Machine-learning estimates, not calculations

{"compound": "hexagonal gallium(III) nitride", "system": "substitutional Ca impurity at the Ga site next to a substitutional Sc impurity at the Ga site (Ca_Ga–Sc_Ga)", "method": "ML-predicted HSE", "Eb for (Ca_Ga–Sc_Ga)[+1] from Ca_Ga[+1] + Sc_Ga[0] (energy released on pairing) [eV]": 0.07}